Machine-learning estimates for materials that may not exist (not calculations).

[an ML model of the study of a defect (r2SCAN+rVV10, against HSE06's band edges)] I2S2Zr (space group P-1), Ru_S (remark: further charges may be stable): defect's formation energy in mid-gap, under the growth that favours it = 3.12 eV